These calculated values have been blurred a little, so none is exact.

System: the S_C–N_C pair in C (Fd-3m) (remark: N_C–S_C(-1) has rearranged away from the named sites); functional: approximate hybrid DFT (HSE06); transition level above valence band (+1/-1): 4.3 eV.
With approximate PBE0, the transition level above valence band (+2/+1) for N on O's site next to Si on Al's site in θ-Al2O3 (C2/m) is about 0.98 eV.
With exchange and correlation described by approximate DFT (r2SCAN), the transition level above valence band (-1/-2) for the Y_Hf–Nb_Hf pair in m-HfO2 is 4.4 eV.
The short answer is that the approximate DFT (r2SCAN) transition level above valence band (0/-2) for the Sr_Hf–Mg_Hf pair in monoclinic HfO2 (remark: the host may rearrange around Mg_Hf–Sr_Hf(0); the host may rearrange around Mg_Hf–Sr_Hf(-2)) is 0.7 eV.
Applied to the H_i–Vac_O pair in C-type Sc2O3 (remark: the atom fills the vacancy), approximate PBE0 gives the transition level above valence band (+1/0) as about 5.48 eV.
With the approximate hybrid DFT (HSE06) functional, the transition level above valence band (-1/-4) for the Y_Hf–Ta_Hf pair in ordered Hf0.5Zr0.5O2 (Pc, alloy with ordered site occupancy) (remark: some electrons of Ta_Hf–Y_Hf(-4) may be the host's own) works out to about 5.24 eV.
According to approximate hybrid DFT (HSE06), the transition level above valence band (-1/-2) for Nb on Mo's site next to P on S's site in 2H-MoS2 (P63/mmc) equals about 0.36 eV.
Evaluating the transition level above valence band (0/-2) for Al on La's site next to interstitial O in hexagonal La2O3 (P-3m1) with approximate DFT (r2SCAN) gives 1.65 eV.
Property: transition level above valence band (+3/+2); system: the N_O–Mg_Al pair in corundum (Al2O3); approximate hybrid DFT (HSE06) value: about 0.89 eV.
Density functional theory with approximate hybrid DFT (HSE06) puts the transition level above valence band (+1/0) for the Mg_Al–Hf_Al pair in rhombohedral perovskite AlLaO3 at about 0.39 eV.
Going by approximate DFT (r2SCAN), the transition level above valence band (-1/-2) for the Vac_W–Vac_S pair in 2H-WS2 (P63/mmc) (remark: a lower state of v_S–v_W(-1) may be missing) should be 0.82 eV.
